I4/mcm Ta2Ni(110) on C2/m Al2O3(100) | ML-r2SCAN+rVV10 with HSE06 band edges (remark: this method failed a lab check) | electron Schottky barrier: 1.60 eV
delafossite PtCoO2(0001)/cubic AlAs(111)A | ML-r2SCAN+rVV10 with HSE06 band edges (remark: this method failed a lab check) | electron Schottky barrier: 0.88 eV
rutile IrO2(101)/monoclinic HfO2(11-1) | ML-r2SCAN+rVV10 with HSE06 band edges (remark: this method failed a lab check) | electron Schottky barrier: 3.10 eV
hexagonal Ti(0001)/C-type Lu2O3(100), coincidence cell 3 | ML-r2SCAN+rVV10 with HSE06 band edges (remark: this method failed a lab check) | electron Schottky barrier: 1.32 eV
Pnma Ni2Ge(101) on Fm-3m BaTe(100) | ML-r2SCAN+rVV10 with HSE06 band edges (remark: this method failed a lab check) | electron Schottky barrier: 0.64 eV
cubic YB6(110)/orthorhombic RuP2(010) | ML-r2SCAN+rVV10 with HSE06 band edges (remark: this method failed a lab check) | electron Schottky barrier: 0.03 eV
monoclinic HfTe3(001)/cubic AlAs(100) | ML-r2SCAN+rVV10 with HSE06 band edges (remark: this method failed a lab check) | electron Schottky barrier: 1.60 eV
P-6m2 WN(10-12) on Fd-3m MgAl2O4(100) | ML-r2SCAN+rVV10 with HSE06 band edges (remark: this method failed a lab check) | electron Schottky barrier: 2.99 eV
cubic YMg(110)/orthorhombic La3TaO7(001) | ML-r2SCAN+rVV10 with HSE06 band edges (remark: this method failed a lab check) | electron Schottky barrier: 0.69 eV
orthorhombic ZrGe2(010)/cubic ZnSe(100) | ML-r2SCAN+rVV10 with HSE06 band edges (remark: this method failed a lab check) | electron Schottky barrier: 0.97 eV
C49 ZrSi2(010)/orthorhombic Al4CO4(110) | ML-r2SCAN+rVV10 with HSE06 band edges (remark: this method failed a lab check) | electron Schottky barrier: 1.93 eV
P63/mmc CuS(0001) on Fm-3m GeTe(100) | ML-r2SCAN+rVV10 with HSE06 band edges (remark: this method failed a lab check) | electron Schottky barrier: 0.04 eV
hexagonal Ru(10-10)/orthorhombic InGaN2(110) [wurtzite (10-10)] | ML-r2SCAN+rVV10 with HSE06 band edges (remark: this method failed a lab check) | electron Schottky barrier: -0.09 eV
hexagonal TaSi2(0001)/monoclinic MgMoO4(110) | ML-r2SCAN+rVV10 with HSE06 band edges (remark: this method failed a lab check) | electron Schottky barrier: 0.92 eV
fcc Cu(100)/hexagonal CuScO2(11-20) | ML-r2SCAN+rVV10 with HSE06 band edges (remark: this method failed a lab check) | electron Schottky barrier: 1.98 eV
orthorhombic YGe3(010)/orthorhombic CaTiO3(010) | ML-r2SCAN+rVV10 with HSE06 band edges (remark: this method failed a lab check) | electron Schottky barrier: 0.11 eV